Surrogate-model predictions

Q: What does ML-r2SCAN+rVV10 give for Pm-3m TiRu (100)/Pn-3m SiC₂N₄ (100) (remark: this method failed a lab check: work of separation)?
A: The work of separation (WoS) is 2.54 J/m2.

Task: estimate the ML-r2SCAN+rVV10 result for Pnma tin sesquisulfide (001)/P-3m1 thulium oxysulfide (01-11).
Answer: work of separation (WoS) 0.36 J/m2

Task: estimate the ML-r2SCAN+rVV10 result for F-43m zinc sulfide (110)/Pn-3m SiC₂N₄ (110).
Answer: work of separation (WoS) 0.36 J/m2

Task: estimate the ML-r2SCAN+rVV10 result for P4₁32 Ta₃Al₂C (100)/Pm-3m MgPd (100).
Answer: work of separation (WoS) 4.36 J/m2

Q: What does ML-r2SCAN+rVV10 give for I4/mcm pentatungsten trisilicide (110)/Fm-3m sodium selenide (110) (remark: this method failed a lab check: work of separation)?
A: The work of separation (WoS) is 1.06 J/m2.

Task: estimate the ML-r2SCAN+rVV10 result for P6₃/mmc manganese arsenide (10-11)/P6₃/mmc lanthanum (0001).
Answer: work of separation (WoS) 2.67 J/m2

Task: estimate the ML-r2SCAN+rVV10 result for Pm-3m Cu₃Au (100)/Fd-3m bismuth iridate (100).
Answer: work of separation (WoS) 1.64 J/m2

Q: What does ML-r2SCAN+rVV10 give for Fm-3m Ba2MgWO6(100) on F-43m SiGe(110)?
A: The work of separation (WoS) is 1.14 J/m2.

Q: What does ML-r2SCAN+rVV10 give for F-43m copper(I) iodide (111)A/P6₃mc cadmium sulfide (0001)A?
A: The work of separation (WoS) is 0.61 J/m2.

Task: estimate the ML-r2SCAN+rVV10 result for Fd-3m PrMg₂ (111)/P6₃/mmc lutetium (0001).
Answer: work of separation (WoS) 2.15 J/m2

Q: What does ML-r2SCAN+rVV10 give for Pnma ZrPtGe (001)/P4/mmm MnGa (001)?
A: The work of separation (WoS) is 3.73 J/m2.

Task: estimate the ML-r2SCAN+rVV10 result for Ibam V₆Si₅ (011)/P4/mmm TaRu (101).
Answer: work of separation (WoS) 4.03 J/m2

Task: estimate the ML-r2SCAN+rVV10 result for P6₃/mmc osmium (10-10)/Pnma dicalcium silicide (001) (remark: this method failed a lab check: work of separation).
Answer: work of separation (WoS) 3 J/m2

Task: estimate the ML-r2SCAN+rVV10 result for I4/mmm titanium trialuminide (001)/R3m nickel(II) sulfide (11-20).
Answer: work of separation (WoS) 2.84 J/m2

Task: estimate the ML-r2SCAN+rVV10 result for Fm-3m NbC(100) on P63/mmc Ho(0001).
Answer: work of separation (WoS) 2.95 J/m2

Q: What does ML-r2SCAN+rVV10 give for Fm-3m LaMg₃ (111)/Fm-3m ytterbium (110)?
A: The work of separation (WoS) is 1.47 J/m2.

Q: What does ML-r2SCAN+rVV10 give for Cmcm HfGe2(010) on P6/mmm NbB2(11-20)?
A: The work of separation (WoS) is 3.21 J/m2.

Q: What does ML-r2SCAN+rVV10 give for R-3 CaMgC2O6(10-14) on R-3m BaGeF6(01-12)?
A: The work of separation (WoS) is 0.72 J/m2.

Task: estimate the ML-r2SCAN+rVV10 result for palladium (001) on magnesium fluoride (110) (rutile structure) (remark: this method failed a lab check: a work of adhesion's change between two substrates).
Answer: interfacial cleavage energy 0.63 J/m2

Task: estimate the ML-r2SCAN+rVV10 result for Fm-3m gold (110)/P6₂22 niobium disilicide (0001).
Answer: work of separation (WoS) 2.99 J/m2

Q: What does ML-r2SCAN+rVV10 give for Pnma strontium hafnate (010)/I4₁/a barium tungstate (001)?
A: The work of separation (WoS) is 1.5 J/m2.

Q: What does ML-r2SCAN+rVV10 give for P-3m1 dititanium oxide (01-11)/Pnnm indium monosulfide (101) (remark: this method failed a lab check: work of separation)?
A: The work of separation (WoS) is 2.33 J/m2.

Task: estimate the ML-r2SCAN+rVV10 result for P63/mmc RhTe(10-10) on R-3c LaCuO3(10-14).
Answer: work of separation (WoS) 0.93 J/m2

Task: estimate the ML-r2SCAN+rVV10 result for Pm-3m LaPd₃ (110)/Pm-3m TiRu (110).
Answer: work of separation (WoS) 4.04 J/m2

Task: estimate the ML-r2SCAN+rVV10 result for P42/mnm MgF2(100) on P213 FeSi(110).
Answer: work of separation (WoS) 0.4 J/m2

Task: estimate the ML-r2SCAN+rVV10 result for Pm-3n V₃Sb (100)/F-43m boron arsenide (100) (remark: this method failed a lab check: work of separation).
Answer: work of separation (WoS) 3.67 J/m2

Q: What does ML-r2SCAN+rVV10 give for Pm-3m CoAl(110) on R-3m Sb(01-15)?
A: The work of separation (WoS) is 1.88 J/m2.

Task: estimate the ML-r2SCAN+rVV10 result for Pm-3m scandium trialuminide (110)/Im-3m iron (110).
Answer: work of separation (WoS) 3.72 J/m2

Task: estimate the ML-r2SCAN+rVV10 result for Pm-3m Fe4N(110) on Pmc21 AlInN2(100) [wurtzite (11-20)] (remark: this method failed a lab check: work of separation).
Answer: work of separation (WoS) 3.32 J/m2

Q: What does ML-r2SCAN+rVV10 give for Fm-3m terbium monotelluride (100)/Fm-3m iridium (111)?
A: The work of separation (WoS) is 2.77 J/m2.

Q: What does ML-r2SCAN+rVV10 give for P6₃/mmc tantalum disulfide (0001)/Fd-3m magnesium orthogermanate (111) (remark: this method failed a lab check: work of separation)?
A: The work of separation (WoS) is 0.71 J/m2.

Task: estimate the ML-r2SCAN+rVV10 result for Pm-3m TiTc (110)/P4/mmm SrNb₄O₆ (001).
Answer: work of separation (WoS) 1.84 J/m2